ML-r²SCAN and r²SCAN+rVV10 predicts that NaZnSb (sodium zinc antimonide) (#156) has a static dielectric constant ε0 of 17.5. ML-r²SCAN+rVV10 predicts that As₂Rb₂Ti (#63) has a conduction-band effective mass of 0.91 mₑ.